Machine-learning estimates for real and hypothetical materials (not calculations).

When C12H14N2S6 (space group P-1) is calculated with ML-r²SCAN, the hole effective mass m$_h$* is 5 m_e.

When AlSbTe (space group #198) is calculated with ML-r²SCAN, the bulk modulus B$_0$ is 48 GPa.

When Cs$_2$K$_2$NaLiP$_2$O$_8$ (space group #2) is calculated with ML-HSEsol, the estimated bandgap energy is 6.2 eV.

We ran ML-r²SCAN on Sr$_5$Li$_3$Mg$_2$PtO$_9$ (space group #121) (for T = 300 K) and found that its isotope-pure lattice thermal conductivity (LTC) is 2.8 W/(m·K).

When O-terminated diamond(100) with a Lu$_5$Si$_3$ overlayer is calculated with ML-r²SCAN, the γ$_{int}$ is -5.3 J/m².

We ran ML-PBEsol on the Ni$_2$Ge(001) surface (space group #2) and found that its specific surface energy is 1.6 J/m².

When Ga$_2$Mn$_3$AlSi$_4$ (space group #115) is calculated with ML-r²SCAN, the ħω_p is 2.3 eV.

When the Tb$_3$Sc$_2$Co$_2$(100) surface (space group #15) is calculated with ML-r²SCAN, the vacuum work function is 2.8 eV.

When the GaSb/In$_{0.3125}$Al$_{0.375}$Ga$_{0.3125}$As$_{0.6875}$Sb$_{0.3125}$ heterojunction, (001) orientation, at the in-plane lattice constant of InP is calculated with ML-HSE06+SOC (remark: this method failed a lab check), the ΔE$_c$ (In$_{0.3125}$Al$_{0.375}$Ga$_{0.3125}$As$_{0.6875}$Sb$_{0.3125}$ relative to GaSb) is -0.3 eV.

When Ba$_3$TiGa$_2$ (space group #62) is calculated with ML-r²SCAN, the estimated bandgap energy is 0.0 eV.

When amorphous Y31Mn26Zr22Si21 oxide is calculated with ML-r2SCAN+rVV10 (remark: a learned potential made the glass), the formation energy per atom (E$_{form}$) is -3.2 eV atom⁻¹.

We ran ML-HSE06+SOC on the GaP/Cd$_{0.8125}$Mg$_{0.1875}$S heterojunction, (001) orientation, at the in-plane lattice constant of Al$_{0.5625}$Ga$_{0.4375}$P (remark: this method failed a lab check) and found that its ΔE$_v$ (GaP relative to Cd$_{0.8125}$Mg$_{0.1875}$S) is 0.9 eV.